ML-RPBE gives the (211) surface of YVB4 in Pbam an E_ads(H) from RPBE of -1.20 eV. ML-RPBE predicts that ReBr(0001) in R-3m has a *CO adsorption energy ΔE from RPBE of -0.03 eV. ML-RPBE predicts that V5Si3(010) in Pmc21 has an E_ads(H) from RPBE of -0.82 eV. ML-RPBE gives Li3TbTe3(12-32) in R-3 an E_ads(H) from RPBE of 1.42 eV. an ML model of the study of adsorption in HSE06 (starting from r²SCAN's structures) predicts that AlSi(110) in Pm-3m has an OH adsorption energy (HSE06) of -0.97 eV. ML-RPBE predicts that Pd4Ag2Au5(102) in P-1 has an E_ads(H) from RPBE of -0.21 eV. ML-r²SCAN gives PdPuSe(100) in P213 an E_ads of CO (r2SCAN) of -1.01 eV. ML-RPBE predicts that Si3In2(11-22) in P63/mmc has a *CO adsorption energy ΔE from RPBE of -0.44 eV. an ML model of the study of adsorption in HSE06+D4 (starting from r²SCAN's structures) gives YAuGeTe3(111) in Cmcm an energy of adsorption of nitrogen from D4-corrected HSE06 of 1.17 eV. ML-BEEF-vdW, on RPBE's structures predicts that RhGa2Zn(112) in I-4m2 has a BEEF-vdW hydrogen adsorption energy E_ads of -0.08 eV. an ML model of the study of adsorption in HSE06 (starting from r²SCAN+rVV10's structures) predicts that YCoSi2(0001) in P63/mmc has a HSE06 adsorption energy of O of -2.14 eV. ML-RPBE gives Rh3Co4Si4(110) in I-43m an E_ads(Cl) from RPBE of -0.98 eV. ML-RPBE predicts that Tl9As5O5(001) in P4/n has an E_ads(N) from RPBE of 1.98 eV. ML-RPBE gives the (301) surface of Cu4Pt5 in I4/mmm a *OOH adsorption energy ΔE from RPBE of 3.76 eV. ML-BEEF-vdW, on RPBE's structures predicts that NbSn2(0001) in P6/mmm has a BEEF-vdW hydrogen adsorption energy E_ads of -0.23 eV. an ML model of the study of adsorption in HSE06+D4 (starting from r²SCAN's structures) predicts that the (112) surface of Al2Ru4GaSn in P4/mmm has an adsorption energy E_ads of CO calculated using HSE06 with the D4 dispersion correction of -2.66 eV. an ML model of the study of adsorption in HSE06 (starting from r²SCAN's structures) predicts that Ti7TaN8(110) in Fm-3m has a HSE06 adsorption energy of O of -1.93 eV. an ML model of the study of adsorption in HSE06+D4 (starting from r²SCAN's structures) gives SrNi3F6(021) in Cmmm an adsorption energy E_ads of CO calculated using HSE06 with the D4 dispersion correction of -0.98 eV. an ML model of the study of adsorption in HSE06 (starting from r²SCAN's structures) gives Ti3MoRh(001) in I4mm an OH adsorption energy (HSE06) of -1.95 eV. ML-r²SCAN predicts that La2Ga5(20-1) in C2/c has a DFT-r2SCAN adsorption energy of atomic hydrogen of -0.28 eV. ML-RPBE gives CaBi12BeTe21(10-14) in R3 an E_ads(O) from RPBE of 0.87 eV. ML-RPBE gives La5RhGa2(121) in Pbam a *HCOO adsorption energy ΔE from RPBE of -3.30 eV. an ML model of the study of adsorption in HSE06 (starting from r²SCAN+rVV10's structures) predicts that the (1-10) surface of Ag2BeGeSe4 in P1 has a HSE06 adsorption energy of O of 1.15 eV. ML-r²SCAN predicts that the (001) surface of Ru2Fe in Cmcm has a DFT-r2SCAN adsorption energy of atomic hydrogen of -0.72 eV.